Estimates for ideal, clean interfaces

tetragonal SnO2 (110) on rhombohedral RbDyS2 (0001) was studied in surrogate r²SCAN+rVV10, where its work of separation per unit area equals 0.4 J/m^2. Within surrogate r²SCAN+rVV10, cubic TiIr3 (110) on tetragonal MoSi2 (001) is found to have a work of separation per unit area of 5.3 J/m^2. cubic NdCd (100) on cubic LaMg (100) was studied in surrogate r²SCAN+rVV10, where its work of separation per unit area equals 2.1 J/m^2. orthorhombic BaPd (010) on cubic AgBr (100) was studied in surrogate r²SCAN+rVV10 (remark: this method failed a lab check: work of separation), where its work of separation per unit area equals 1.2 J/m^2.